Estimates for ideal, clean interfaces

- Pt3Sn(111) on WSi2(110) (molybdenum disilicide structure): surrogate r2SCAN+rVV10 (remark: this method has passed no lab check, and failed one on pairs that react) interfacial work of separation 3.6 J m⁻²
- P63/mmc Ti2AlN(0001) on Fm-3m Rh2P(111): surrogate r2SCAN+rVV10 interfacial work of separation 4.5 J m⁻²
- HfIr₃(100)/lithium hydroxide (001) interface: surrogate r2SCAN+rVV10 (remark: this method failed a lab check: work of separation) interfacial work of separation 0.8 J m⁻²
- sodium phosphide (0001)/Sr₄As₂O(101) interface: surrogate r2SCAN+rVV10 interfacial work of separation 0.8 J m⁻²